Please note that all values here are machine-learned estimates of the indicated method's results, not actual calculations or measurements. Some random noise has been added.

[ML-predicted HSE06] The total binding energy for the vacancy-dopant cluster PSV in Ge (remark: all defects neutral) is 3.8 eV.
Method: ML-predicted r2SCAN; property: minimum segregation energy (interface minus semiconductor interior, at the most favourable site); structure: Sc5Si3 (Mn5Si3 type) on Ge(100) with one phosphorus atom in place of a host Ge atom at the interface (remark: an idealized interface); value: -2.2 eV.
The ML-predicted HSE06 functional places the complex binding energy (positive means attraction) for neutral pair from neutral constituents for a F–Y defect pair (F(As)–Y(Ga)) in zinc-blende GaAs at 1.9 eV.
Estimated interfacial segregation energy (energy at the preferred interface site, taking the semiconductor interior as zero) for interstitial molybdenum at the WSi2/Si(100) interface (remark: an idealized interface) (ML-predicted r2SCAN): about -2.73 eV.
With ML-predicted r2SCAN, the relaxed adhesion energy (work per area to split the interface, minimized over which surface keeps the impurity) for Ir(001) bonded to TiO2-terminated cubic perovskite-type BaTiO3(001) with 14.2 atoms of hydrogen per square nanometre in between (remark: not checked against measurements) is about 0.3 J m-2.
System: a pair made of the sodium interstitial and the titanium interstitial in monoclinic ZrO2 (No. 14); functional: ML-predicted HSE06; pairing energy (positive if bound) for neutral pair from neutral constituents: 0.8 eV.
In ML-predicted r2SCAN, the best-site segregation energy associated with the tantalum interstitial at the interface of Si(111) with an overlayer of HfGe (remark: an idealized interface) is -3.5 eV.
Checked the ML-predicted r2SCAN segregation energy for gallium on the Si sublattice at the boundary between Si(100) and a film of CoAl (CsCl type) (remark: an idealized interface) and got -0.70 eV.
Note that the ML-predicted r2SCAN segregation energy per dopant atom for the Ni2Si/SiGe(100) heterointerface hosting one carbon atom in place of a host Si atom (remark: an idealized interface) is -0.4 eV.
The predicted interstitial trapping energy for a cluster of four In substituted next to a vacancy in diamond cubic Si (Fd-3m) with silver at an interstitial site attached (remark: all defects neutral), using ML-predicted HSE06, is 1.68 eV.
For a system consisting of the Sb_O–S_i complex in baddeleyite (zirconium(IV) oxide), the ML-predicted HSE06 binding energy (positive if they attract) (between neutral defects) is 2.6 eV.
